Rough figures, taken from calculations and perturbed at random

β-gallium oxide, defect pair of Sn at the Ga position and a H interstitial | approximate HSE | (0/2+) level relative to the valence band maximum: 3.58 eV
ordered Hf₀.₅Zr₀.₅O₂ [Pc], defect pair of Ga at the Hf position and La at the Hf position, alloy with ordered site occupancy | approximate HSE | E_bind for Ga_Hf[-] + La_Hf[-] → (Ga_Hf-La_Hf)[2-] (> 0 is attractive): 0.25 eV